Surrogate-model predictions for known or invented materials

We ran ML-r2SCAN+rVV10 on trigonal MgBr₂(0001) on rhombohedral AlF₃(01-12) (remark: this method failed a lab check) and found that its ideal work of separation is 0.14 J m-2.
We ran ML-r2SCAN+rVV10 on hexagonal Mg(0001) on tetragonal GeO₂(100) (remark: this method failed a lab check) and found that its ideal work of separation is 2.65 J m-2.
We ran ML-r2SCAN+rVV10 on orthorhombic YGe₃(001) on hexagonal Na₃Sb(0001) (remark: this method failed a lab check) and found that its ideal work of separation is 0.72 J m-2.
We ran ML-r2SCAN+rVV10 on rhombohedral RbHoS₂(10-14) on fcc Ni(100) (remark: this method failed a lab check) and found that its ideal work of separation is 1.66 J m-2.
We ran ML-r2SCAN+rVV10 on rhombohedral La₄Ti₃O₁₂(10-14) on tetragonal Sr₂TiO₄(001) (remark: this method failed a lab check) and found that its ideal work of separation is 1.26 J m-2.
When Fm-3m TiN(100) on I-4 Ni3P(100), fit 2 is calculated with ML-r2SCAN+rVV10 (remark: this method failed a lab check), the ideal work of separation is 2.49 J m-2.
We ran ML-r2SCAN+rVV10 on orthorhombic Bi₂S₃(100) on tetragonal Mo₂N(001) (remark: this method failed a lab check) and found that its ideal work of separation is 1.69 J m-2.
When face-centered cubic Au(110) on orthorhombic MgTe₂O₅(001) is calculated with ML-r2SCAN+rVV10 (remark: this method failed a lab check), the ideal work of separation is 0.58 J m-2.
We ran ML-r2SCAN+rVV10 on monoclinic ScTaO₄(010) on orthorhombic SnS(100) (remark: this method failed a lab check) and found that its ideal work of separation is 0.44 J m-2.
When rhombohedral B(10-11) on hexagonal MoS₂(0001) is calculated with ML-r2SCAN+rVV10 (remark: this method failed a lab check), the ideal work of separation is 1.08 J m-2.
When cubic ErAuSn(110) on orthorhombic BaMgF₄(010) is calculated with ML-r2SCAN+rVV10 (remark: this method failed a lab check), the ideal work of separation is 0.74 J m-2.
When Im-3m Li(110) on P63mc InN(10-10) is calculated with ML-r2SCAN+rVV10 (remark: this method failed a lab check), the ideal work of separation is 2.22 J m-2.